Estimated by a model fitted to DFT

1. baddeleyite-type HfO2, Li–O complex (Li(i)–O(i)): surrogate DFT-HSE06 (remark: shallow levels aren't counted) (1-/1+) level relative to the valence band maximum 2.12 eV